All values below are estimates from a machine-learned model of what the named method would give, not calculations or measurements. Some random noise has been added.

Method: ML-estimated r2SCAN; property: work of adhesion (energy per area to part the interface into relaxed surfaces, leaving the impurity where the energy is lower); structure: Al3Sc(111) deposited over 4.2 S atoms per square nanometre on C49-structured TiSi2(001) (remark: not checked against measurements); value: 0.7 J m⁻².
When BeAl2O4(100) coated with NiAl(110), with 6.2e14 H atoms per square centimetre at the boundary (remark: this method failed a lab check: a work of adhesion's change between two substrates) is treated with ML-estimated r²SCAN+rVV10, the relaxed work of separation is 1.2 J m⁻².
Here the interfacial work of separation for a film of Pt(111) on corundum-structured Al2O3(0001) with 10.2 atoms of C per square nanometre at the interface (remark: this method failed a lab check: a work of adhesion's change between two substrates) is given by ML-estimated r²SCAN+rVV10 as 0.78 J m⁻².
If ML-estimated r2SCAN is used for Os(0001) in contact with β-gallia-structured Ga2O3(100) across an interface containing B at 0.81 monolayer coverage (remark: not checked against measurements), the resulting work of adhesion (energy per area to part the interface into relaxed surfaces, leaving the impurity where the energy is lower) is about 1.50 J m⁻².
Density functional theory with ML-estimated r²SCAN+rVV10 puts the relaxed work of adhesion for Ni(001) in contact with Pd-terminated PdCoO2(0001) across an interface containing 3.1 atoms/nm² of O (remark: this method has passed no lab check, and failed one on pairs that react) at 3.87 J m⁻².
The ML-estimated r²SCAN+rVV10 prediction for the separation energy per unit area (after relaxation, impurity kept on the side that minimizes the energy) of Al3Sc(111) on AlF3(01-12) with B impurities at 9.7e14 cm⁻² trapped beneath the film (remark: this method failed a lab check: a work of adhesion's change between two substrates) is 0.5 J m⁻².
Within the ML-estimated r2SCAN approximation, the relaxed separation work (lower of the values for leaving the impurity on the film or on the substrate) for Li(110) on α-silicon nitride-structured Si3N4(0001) with 12.5 N atoms per square nanometre where the two meet (remark: not checked against measurements) takes the value 0.7 J m⁻².
The interfacial work of separation that ML-estimated r²SCAN+rVV10 assigns to Cu(111) bonded to CaO(001) with an amount of N equivalent to 1/2 ML in between (remark: this method failed a lab check: a work of adhesion's change between two substrates) is 0.36 J m⁻².
The short answer is that the ML-estimated r²SCAN+rVV10 work of separation after relaxation for Cu(111)/HfSiO4(100) with 2.6 atoms of Mn per square nanometre between film and substrate (remark: this method failed a lab check: a work of adhesion's change between two substrates) is 1.02 J m⁻².
The predicted relaxed separation work for the NiAl(110)/Li2O(110) boundary decorated with 2.3 atoms of Mg per square nanometre (remark: this method failed a lab check: a work of adhesion's change between two substrates), using ML-estimated r²SCAN+rVV10, is 1.0 J m⁻².
With ML-estimated r2SCAN, the relaxed work of separation (cost per unit area of detaching the film, with the impurity on the more favourable face) for an interface holding 9.0 atoms/nm² of B between NiAl(110) and TaB(111) (remark: not checked against measurements) is 3.0 J m⁻².
The predicted work of separation (relaxed, with the impurity staying on whichever surface gives the lower energy) for LiNbO3(11-20) covered first with 0.78 ML of S and then with In(101) (remark: not checked against measurements), using ML-estimated r2SCAN, is 0.4 J m⁻².
Going by ML-estimated r2SCAN, the relaxed work of separation (impurity left on the energetically preferred surface) for a film of Cu(111) on NiSi(011) with an amount of Cl equivalent to 1/3 ML at the interface (remark: not checked against measurements) should be 0.0 J m⁻².
For a system consisting of W2C(111) covered first with a sheet density of 6.8e14 O atoms per cm² and then with RuAl(110) (remark: not checked against measurements), the ML-estimated r2SCAN relaxed interfacial work of separation is 2.10 J m⁻².
Note on Au(111) on TiN(001) with C at 11.2 atoms per nm² trapped beneath the film (remark: this method has passed no lab check, and failed one on pairs that react): relaxed separation work with ML-estimated r²SCAN+rVV10 is 1.1 J m⁻².
The predicted interfacial work of separation for the Sb(0001)-on-LaPO4(010) interface carrying N at a coverage of 0.38 ML (remark: this method failed a lab check: a work of adhesion's change between two substrates), using ML-estimated r²SCAN+rVV10, is 0.4 J m⁻².
